Machine-learning estimates, not calculations

Crystal, Method, Remark, Ideal work of separation (W_sep) [J m-2]
Fd-3m LiGa(100) on I-4 Ni3P(100), estimated r2SCAN+rVV10, -, 2.92
film of P63/mmc Zr(0001) on R-3 In6WO12(0001), estimated r2SCAN+rVV10, this method failed a lab check: work of separation, 4.14
Pnnm NiSb2(010) on Fm-3m Li2Te(110), estimated r2SCAN+rVV10, this method failed a lab check: work of separation, 0.44
film of Fm-3m Cu(111) on I41/amd Sn(100), estimated r2SCAN+rVV10, -, 2.06